Machine-learning estimates, not calculations

{"formula": "wurtzite GaN", "sg": "P63mc", "case": "O on N's site next to W on Ga's site", "xc": "ML-predicted hybrid DFT (HSE06)", "complex binding energy (positive if bound) for O_N⁺¹ + W_Ga⁺³ -> (O_N–W_Ga)⁺⁴ [eV]": -2.09}
{"formula": "C-type yttria", "case": "V_O-Cl_i complex", "xc": "surrogate hybrid DFT (HSE06)", "complex binding energy (positive if bound) for V_O⁺² + Cl_i⁺¹ -> (V_O–Cl_i)⁺³ [eV]": 0.16}